Machine-learning estimates, not calculations

estimated r²SCAN+rVV10 predicts that Cu3Al(001)/Sm(0001) has a work of separation of 2.78 J/m². estimated r²SCAN+rVV10 predicts that K(110) on top of CaTiO3(100) (remark: this method failed a lab check: a work of adhesion's change between two substrates) has a work of separation of 0.71 J/m². estimated r²SCAN+rVV10 predicts that ScAl3(100)/LiF(100) (remark: this method failed a lab check: work of separation) has a work of separation of 0.55 J/m². estimated r²SCAN+rVV10 predicts that Pm-3m TmAu(100) on Pm-3m LaPd3(110) has a work of separation of 3.46 J/m². estimated r²SCAN+rVV10 gives Cu(111)/LiAlSi(110) (remark: this method failed a lab check: work of separation) a work of separation of 2.31 J/m². estimated r²SCAN+rVV10 predicts that TaRu(101)/TbZn(110) has a work of separation of 3.32 J/m². estimated r²SCAN+rVV10 gives TiAl3(101)/TaSb2(10-1) a work of separation of 2.26 J/m². estimated r²SCAN+rVV10 predicts that P213 RhSi(110) on Fm-3m Mg2Si(110) (remark: this method failed a lab check: work of separation) has a work of separation of 2.16 J/m².